Crystal; Symmetry; Functional; Remark; Result
ZrN(100) (Fm-3m)/ScPt3(111) (Pm-3m) junction; -; ML-r2SCAN+rVV10; this method failed a lab check; work of separation (WoS) 2.91 J/m^2
amorphous niobium-silicon-boron (13 at.% Nb, 58 at.% Si and 29 at.% B); -; ML-r2SCAN meta-GGA; a learned potential made the glass; formation energy E_f 0.18 eV per atom
amorphous Al48Y31Si21 oxynitride with 19% N; -; an ML model of a learned potential; -; density 3.70 g/cm3
BaCaSn4IrPd; No. 160; ML-r2SCAN meta-GGA; -; formation energy per atom -0.60 eV per atom